We used a machine-learned model to estimate what the named method would give for every value below; these are not calculations or measurements. Some random noise has been added.

For interstitial hydrogen at the buried interface of calcium-covered silicon(001) (remark: an idealized interface), the minimum segregation energy (interface minus semiconductor interior, at the most favourable site) expected from estimated r2SCAN is about -2.05 eV.
Evaluating the E_b (neutral pair from neutral constituents, energy cost of separating the pair) for Sb on Si's site next to interstitial Au in zinc-blende SiGe (F-43m, an ordered alloy) with estimated HSE06 gives 1.0 eV.
Applied to the (Sc_i–Hf_Ge) defect complex in zinc-blende Si0.5Ge0.5 (chemically ordered alloy), estimated HSE06 gives the binding energy (positive if they attract) (between neutral defects) as about 1.2 eV.
For Cl on Ge's site next to interstitial Co in diamond-cubic Ge (Fd-3m), estimated HSE06 gives the complex binding energy (energy released on pairing) for neutral pair from neutral constituents as 1.8 eV.
In estimated HSE06, the total binding energy associated with a vacant site bordered by two Te and two S in substitutional positions in α-Ge (remark: all defects neutral) is 8.9 eV.
If estimated r2SCAN+rVV10 is used for the interface between CuPd(110) and dimolybdenum nitride (001) (anti-anatase type) containing 5.5 phosphorus atoms per square nanometre (remark: this method has passed no lab check, and failed one on pairs that react), the resulting relaxed work of separation (cost per unit area of detaching the film, with the impurity on the more favourable face) is 2.64 J m⁻².
System: the palladium(111)/zirconia(101) (tetragonal zirconia structure) boundary decorated with fluorine at a coverage of 3/4 ML (remark: this method failed a lab check: a work of adhesion's change between two substrates); functional: estimated r2SCAN+rVV10; interfacial work of separation: about 1.89 J m⁻².
If you need the relaxed work of separation (cost per unit area of detaching the film, with the impurity on the more favourable face) for tin(100) on niobium nitride (001) (rock salt type) with 1.2e15 atoms/cm² of fluorine trapped beneath the film (remark: not checked against measurements), estimated r2SCAN gives 0.4 J m⁻².
Turning to an interface between PtSn2 and silicon(001) containing the Na_i defect (remark: an idealized interface), the estimated r2SCAN segregation energy amounts to -1.65 eV.
Next is the erbium/silicon(110) heterointerface hosting the gallium-on-Si substitution (remark: an idealized interface), where estimated r2SCAN puts the interfacial segregation energy at -0.6 eV.
